Estimates, from a fitted model

# ML-estimated volume per atom [Å³ per atom]; ML-estimated polycrystalline shear modulus [GPa]; ML-estimated bulk modulus [GPa]; ML-estimated enthalpy of formation from the elements [eV/atom]
CsK6NbAs4, 34.6, 8, 18, -0.62
SbS0.95Se0.05, 25.6, 17, 29, -0.27
Al5GePt6, 14.79, 66, 200, -0.9
CsSn0.83Ge0.17Br3, 38.2, 8, 17, -1.4
P21/c CuH8P4TiClO, 12.76, 12, 21, -0.50
RbHoZnTe3, 33.9, 14, 23, -1.2
AlAs0.5Sb0.5, 25.6, 36, 67, -0.41
LiYbSn, 24.1, 27, 42, -0.65